Surrogate-model predictions

4H-SiC, complex of F on the C site and an extra, interstitial C atom by ML-predicted HSE06 -> defect-pair binding energy for F_C(+1) + C_i(-2) → F_C–C_i(-1) 4.81 eV
monoclinic HfO2, boron on the hafnium site paired with molybdenum on the hafnium site by estimated HSE06 -> fixed-charge binding energy for B_Hf(+1) + Mo_Hf(+2) → B_Hf–Mo_Hf(+3) 0.22 eV
α-Al2O3 (space group R-3c), nearest-neighbour pair of the Ge-on-Al substitution and the Sn-on-Al substitution by ML-HSE06 -> fixed-charge binding energy for Ge_Al(-3) + Sn_Al(-1) → Ge_Al–Sn_Al(-4) -0.19 eV
monoclinic ZrO2, complex of a Ni atom at an interstitial site and an extra, interstitial O atom by ML-estimated HSE06 -> binding energy associated with Ni_i(+2) + O_i(+1) → Ni_i–O_i(+3) 0.14 eV
wurtzite GaN, Re occupying one Ga site and Cl at an interstitial site on neighbouring sites by ML-estimated HSE06 -> association energy for Re_Ga(0) + Cl_i(0) → Re_Ga–Cl_i(0) 1.31 eV
diamond cubic Si (space group Fd-3m), complex of a F_Si substitution and a Se_Si substitution by ML-HSE06 -> binding energy (positive if they attract) (F_Si(+1) + Se_Si(+1) → F_Si–Se_Si(+2)) 2.11 eV